Task: estimate the ML-r²SCAN+rVV10 with HSE06 band edges result for the v_Pd defect in orthorhombic K2Pd3Se4 (Fddd) (growth conditions most conducive to defect formation) (remark: further charges may be stable).
Answer: formation energy with the Fermi level at midgap 1.18 eV

Q: What does ML-r²SCAN with HSE06 band edges give for the Ag_V defect in monoclinic cadmium metavanadate (C2/m) (growth conditions most conducive to defect formation) (remark: further charges may be stable)?
A: The formation energy with the Fermi level at midgap is 4.27 eV.

Q: What does ML-r²SCAN+rVV10 with HSE06 band edges give for the Br_Se defect in tetragonal AlCu2GaSe4 (I-4) (growth conditions most conducive to defect formation) (remark: further charges may be stable)?
A: The formation energy with the Fermi level at midgap is 1.13 eV.

Q: What does ML-r²SCAN with HSE06 band edges give for the H_i defect in tetragonal ordered GaAs0.5P0.5 (P-4m2) (growth conditions most conducive to defect formation) (remark: further charges may be stable)?
A: The formation energy with the Fermi level at midgap is 2.20 eV.

Q: What does ML-r²SCAN with HSE06 band edges give for Ag on Al's site in ScAl3N4 (Cm) (in the growth that favours it most) (remark: further charges may be stable)?
A: The formation energy with the Fermi level at midgap is 4.30 eV.

Task: estimate the ML-r²SCAN with HSE06 band edges result for the Zr_Y defect in monoclinic YPS (C2/m) (growth conditions most conducive to defect formation) (remark: further charges may be stable).
Answer: formation energy with the Fermi level at midgap -0.57 eV

Q: What does an ML model of the study of a defect (r²SCAN+rVV10, against HSE06's band edges) give for the Si_B defect in monoclinic C6H4B2N2SeCl6 (C2/c) (remark: further charges may be stable)?
A: The defect formation energy for a midgap Fermi level, minimized over the allowed atomic chemical potentials is 2.28 eV.

Task: estimate the ML-r²SCAN with HSE06 band edges result for the Ca_Li defect in triclinic Ca2Cl2FI2Li (P-1) (growth conditions most conducive to defect formation) (remark: further charges may be stable).
Answer: formation energy with the Fermi level at midgap 0.02 eV

Q: What does ML-r²SCAN with HSE06 band edges give for Bi on Mg's site in MgBi2O4 (C2/m) (in the growth that favours it most) (remark: further charges may be stable)?
A: The formation energy with the Fermi level at midgap is 0.18 eV.

Q: What does ML-r²SCAN with HSE06 band edges give for the v_Mg defect in orthorhombic GeMg2Se4 (Pnma) (growth conditions most conducive to defect formation) (remark: further charges may be stable)?
A: The formation energy with the Fermi level at midgap is 1.05 eV.

Q: What does an ML model of the study of a defect (r²SCAN+rVV10, against HSE06's band edges) give for the Zn_Bi defect in monoclinic bismuth disulfide (C2/m) (remark: further charges may be stable)?
A: The defect formation energy for a midgap Fermi level, minimized over the allowed atomic chemical potentials is 0.92 eV.

Q: What does an ML model of the study of a defect (r²SCAN, against HSE06's band edges) give for the Ni_Ti defect in tetragonal barium metatitanate (P4mm) (remark: further charges may be stable)?
A: The defect formation energy for a midgap Fermi level, minimized over the allowed atomic chemical potentials is 0.06 eV.

Q: What does ML-r²SCAN+rVV10 with HSE06 band edges give for the Br_Se defect in monoclinic zirconium triselenide (P21/m) (growth conditions most conducive to defect formation) (remark: further charges may be stable)?
A: The formation energy with the Fermi level at midgap is 0.61 eV.

Q: What does ML-r²SCAN with HSE06 band edges give for the Ce_Ba defect in tetragonal Ba3O5V (P4/mmm) (growth conditions most conducive to defect formation) (remark: further charges may be stable)?
A: The formation energy with the Fermi level at midgap is 0.28 eV.

Q: What does ML-r²SCAN with HSE06 band edges give for the Pr_Ni defect in tetragonal MgNiO6Si2 (I41/a) (growth conditions most conducive to defect formation) (remark: further charges may be stable)?
A: The formation energy with the Fermi level at midgap is 2.49 eV.

Task: estimate the ML-r²SCAN with HSE06 band edges result for the In_Sr defect in rhombohedral CoF6Sr (R-3m) (growth conditions most conducive to defect formation) (remark: further charges may be stable).
Answer: formation energy with the Fermi level at midgap 1.62 eV

Q: What does an ML model of the study of a defect (r²SCAN+rVV10, against HSE06's band edges) give for the Ru_Se defect in orthorhombic Au2O10Se3 (Cmc21) (remark: further charges may be stable)?
A: The defect formation energy for a midgap Fermi level, minimized over the allowed atomic chemical potentials is 1.57 eV.

Task: estimate the ML-r²SCAN with HSE06 band edges result for interstitial H in MgCN2 (R-3m) (in the growth that favours it most) (remark: further charges may be stable).
Answer: formation energy with the Fermi level at midgap 2.55 eV

Task: estimate the ML model of the study of a defect (r²SCAN+rVV10, against HSE06's band edges) result for N on Se's site in Sc2GeSe4 (Fd-3m) (remark: further charges may be stable).
Answer: defect formation energy for a midgap Fermi level, minimized over the allowed atomic chemical potentials 1.12 eV

Q: What does ML-r²SCAN with HSE06 band edges give for the H_i defect in tetragonal HgMgS4Zn2 (I-42m) (growth conditions most conducive to defect formation) (remark: further charges may be stable)?
A: The formation energy with the Fermi level at midgap is 1.24 eV.

Task: estimate the ML-r²SCAN with HSE06 band edges result for the v_C defect in triclinic C7H6BNO2 (P-1) (growth conditions most conducive to defect formation) (remark: further charges may be stable).
Answer: formation energy with the Fermi level at midgap 0.67 eV

Q: What does ML-r²SCAN+rVV10 with HSE06 band edges give for Na on Cd's site in CdZn4Te4S (Imm2) (in the growth that favours it most) (remark: further charges may be stable)?
A: The formation energy with the Fermi level at midgap is 0.17 eV.

Q: What does ML-r²SCAN with HSE06 band edges give for the O_As defect in cubic gallium monoarsenide (F-43m) (growth conditions most conducive to defect formation) (remark: further charges may be stable)?
A: The formation energy with the Fermi level at midgap is 2.48 eV.

Q: What does ML-r²SCAN with HSE06 band edges give for P on Si's site in SiC (F-43m) (in the growth that favours it most) (remark: further charges may be stable)?
A: The formation energy with the Fermi level at midgap is -0.38 eV.

Q: What does ML-r²SCAN with HSE06 band edges give for Sb on Te's site in Al4Ge3SiTe4 (R-3m) (in the growth that favours it most) (remark: further charges may be stable)?
A: The formation energy with the Fermi level at midgap is 0.45 eV.

Task: estimate the ML-r²SCAN+rVV10 with HSE06 band edges result for the H_S defect in orthorhombic zirconium trisulphide (Cmcm) (growth conditions most conducive to defect formation) (remark: further charges may be stable).
Answer: formation energy with the Fermi level at midgap 1.42 eV

Task: estimate the ML model of the study of a defect (r²SCAN, against HSE06's band edges) result for the Fe_Si defect in orthorhombic barium metasilicate (P212121) (remark: further charges may be stable).
Answer: defect formation energy for a midgap Fermi level, minimized over the allowed atomic chemical potentials 0.69 eV

Q: What does ML-r²SCAN+rVV10 with HSE06 band edges give for the Mg_P defect in triclinic BaMgP2Sr (P1) (growth conditions most conducive to defect formation) (remark: further charges may be stable)?
A: The formation energy with the Fermi level at midgap is 1.58 eV.

Q: What does ML-r²SCAN+rVV10 with HSE06 band edges give for the Br_Te defect in monoclinic AgInTe3Zn (Cm) (growth conditions most conducive to defect formation) (remark: further charges may be stable)?
A: The formation energy with the Fermi level at midgap is 0.86 eV.

Q: What does ML-r²SCAN with HSE06 band edges give for the v_Te defect in cubic CsPa2RbTe6 (Fm-3m) (growth conditions most conducive to defect formation) (remark: further charges may be stable)?
A: The formation energy with the Fermi level at midgap is 0.78 eV.

Task: estimate the ML model of the study of a defect (r²SCAN, against HSE06's band edges, with one trapped carrier's self-interaction removed) result for Sb on Pd's site in PdSc2O4 (Pbcn) (remark: further charges may be stable).
Answer: defect formation energy for a midgap Fermi level, minimized over the allowed atomic chemical potentials 2.28 eV